Estimates, from a fitted model

Columns: ML-estimated melting temperature [K]; ML-estimated Youngs modulus [gigapascals]; ML-estimated Debye temperature Θ_D [K]
Li16.42Si3.8C0.2 (space group Cmcm): 930 49.0 500
SnCaP2: 1200 52 270
K3Ge2Cl9: 630 18.9 190
AlS0.9603Se0.0297O0.006: 1400 69 360
Ge2Pd: 900 99 260
Li2HgGeTe4 (space group Pna21): 820 28.1 160
NaLa3GeS7: 1600 75 290
Sb2In3Se2 (space group C2/m): 940 39.8 170
TiGeRh2: 1900 204 340
MgIr9Pb6S8: 1400 102 210
TlI3: 490 15.2 92
FeGeMoO4: 1400 126 410
Ni6Cd2Nd9Rb: 1000 46.4 180
Au3PtK2Br15: 510 14.5 110
Al5Ru2: 1800 220 500
ScGaO3: 2200 237 610
Nd6Eu2O11: 2400 142 350
SnHfGe: 1500 160 300
CsZnCl3: 630 17.7 150
NiSr2Se3: 1500 59 230
Rh8Lu26Ge9: 1600 109 220
Pt4Zr: 2200 256 270
Fe2Si3C2: 1600 310 710
V0.14Nb0.86: 2300 93 270